At the ML-r2SCAN+rVV10 level, BL ScAgP2Se6 (remark: this method failed a lab check) shows a work of separation W_sep of 0.253 J/m².

According to ML-r2SCAN+rVV10, Cs2PdCoS4 [Fddd] has an enthalpy of formation of -0.83 eV/atom.